Estimated by a model fitted to DFT

{"compound": "film of Cu(100) on TaNi₂(112)", "method": "estimated r2SCAN+rVV10", "ideal work of separation [J/m²]": 3.5}
{"compound": "Os(0001)/AlN(101̄0)", "method": "estimated r2SCAN+rVV10", "remark": "this method failed its lab check", "ideal work of separation [J/m²]": 2.95}
{"compound": "film of V₃B₂(110) on Pt(100)", "method": "estimated r2SCAN+rVV10", "ideal work of separation [J/m²]": 6.4}
{"compound": "film of InBi(001) on Pb(100)", "method": "estimated r2SCAN+rVV10", "ideal work of separation [J/m²]": 0.65}
{"compound": "film of Sn(100) on CaNb₂O₆(100)", "method": "estimated r2SCAN+rVV10", "remark": "this method failed a lab check: work of separation", "ideal work of separation [J/m²]": 0.34}
{"compound": "Pm-3m HoHg(110) on P4/nmm Ba2OTe(001)", "method": "estimated r2SCAN+rVV10", "remark": "this method failed a lab check: work of separation", "ideal work of separation [J/m²]": 0.78}
{"compound": "Fm-3m Pd(100) on Pm-3m ScAl3(110)", "method": "estimated r2SCAN+rVV10", "ideal work of separation [J/m²]": 4.78}
{"compound": "Ti(0001) on B-ended Mo2B(001) (CuAl2 structure)", "method": "estimated r2SCAN+rVV10", "remark": "this method has passed no lab check, and failed one on pairs that react", "ideal work of separation [J/m²]": 5.47}
{"compound": "film of In(001) on YbSi₂(112̄1)", "method": "estimated r2SCAN+rVV10", "ideal work of separation [J/m²]": 1.14}
{"compound": "Fd-3m LaRu2(111) on P4/mmm FePt(101)", "method": "estimated r2SCAN+rVV10", "ideal work of separation [J/m²]": 3.03}
{"compound": "film of Pd₂Ge(101̄0) on SrS(100)", "method": "estimated r2SCAN+rVV10", "remark": "this method failed a lab check: work of separation", "ideal work of separation [J/m²]": 0.99}
{"compound": "Fd-3m Pd13Te3(111) on Pm-3m PdCu3(111)", "method": "estimated r2SCAN+rVV10", "ideal work of separation [J/m²]": 2.89}
{"compound": "film of Ti₂AlC(0001) on KLaTe₂(112̄0)", "method": "estimated r2SCAN+rVV10", "remark": "this method failed a lab check: work of separation", "ideal work of separation [J/m²]": 1.46}
{"compound": "Sr(111)/NaF(110)", "method": "estimated r2SCAN+rVV10", "remark": "this method failed a lab check: a work of adhesion's change between two substrates", "ideal work of separation [J/m²]": 0.56}
{"compound": "Amm2 KNbO3(100) on P4/nmm Bi2OS2(001)", "method": "estimated r2SCAN+rVV10", "ideal work of separation [J/m²]": 0.32}
{"compound": "film of Au(111) on ZrSiS(001)", "method": "estimated r2SCAN+rVV10", "ideal work of separation [J/m²]": 0.86}
{"compound": "film of Hf(0001) on LaOF(001)", "method": "estimated r2SCAN+rVV10", "remark": "this method failed a lab check: work of separation", "ideal work of separation [J/m²]": 1.61}
{"compound": "film of Tl(101̄1) on ZrC(100)", "method": "estimated r2SCAN+rVV10", "ideal work of separation [J/m²]": 1.16}
{"compound": "film of Ti₂GaN(0001) on NiSi₃P₄(102)", "method": "estimated r2SCAN+rVV10", "remark": "this method failed a lab check: work of separation", "ideal work of separation [J/m²]": 3.8}
{"compound": "film of perovskite CaSnO₃(001) on Sr₂Ta₂O₇(010)", "method": "estimated r2SCAN+rVV10", "ideal work of separation [J/m²]": 1.17}
{"compound": "P4/nmm CaHBr(001) on P-3m1 MgBr2(0001)", "method": "estimated r2SCAN+rVV10", "ideal work of separation [J/m²]": 0.17}
{"compound": "Pnma Co2Si(100) on P4/mmm TaRu(101)", "method": "estimated r2SCAN+rVV10", "ideal work of separation [J/m²]": 5.01}
{"compound": "film of WSi₂(110) on Ti₃O(0001)", "method": "estimated r2SCAN+rVV10", "ideal work of separation [J/m²]": 4.88}
{"compound": "film of Cu(111) on AlSb(110)", "method": "estimated r2SCAN+rVV10", "remark": "this method failed a lab check: work of separation", "ideal work of separation [J/m²]": 1.72}
{"compound": "film of CdZnTe₂(001) [zincblende (100)] on BP(100)", "method": "estimated r2SCAN+rVV10", "ideal work of separation [J/m²]": 1.49}
{"compound": "R-3m RbTmO2(0001) on Fm-3m Rb2Se(111)", "method": "estimated r2SCAN+rVV10", "ideal work of separation [J/m²]": 0.47}
{"compound": "P63/mcm Zr5Si3(0001) on I4/mcm TlSe(100)", "method": "estimated r2SCAN+rVV10", "remark": "this method failed a lab check: work of separation", "ideal work of separation [J/m²]": 2.7}
{"compound": "P4/mbm V3B2(110) on Pnma Sr2Si(001)", "method": "estimated r2SCAN+rVV10", "remark": "this method failed a lab check: work of separation", "ideal work of separation [J/m²]": 2.45}
{"compound": "film of Ti₂AlN(0001) on TiB₂(0001)", "method": "estimated r2SCAN+rVV10", "ideal work of separation [J/m²]": 8.42}
{"compound": "film of TiSi₂(001) (Fddd) on YPt₃(110)", "method": "estimated r2SCAN+rVV10", "ideal work of separation [J/m²]": 4.55}
{"compound": "film of Ti₂GaN(0001) on GeAsSe(001)", "method": "estimated r2SCAN+rVV10", "remark": "this method failed a lab check: work of separation", "ideal work of separation [J/m²]": 2.59}
{"compound": "film of Re(101̄0) on CuGaS₂(101)", "method": "estimated r2SCAN+rVV10", "remark": "this method failed a lab check: work of separation", "ideal work of separation [J/m²]": 2.13}